Properties predicted by machine learning for materials that may not exist (not simulated directly).

[ML-r²SCAN] Sr₄Hf₃SnO₁₂ (P1̄), at 300 K: heat capacity weighted anharmonic linewidth percent of frequency = 2.38
[ML-r²SCAN] BaMg4Sc4 (P42/nmc): states at the Fermi level = 0.83 per eV per atom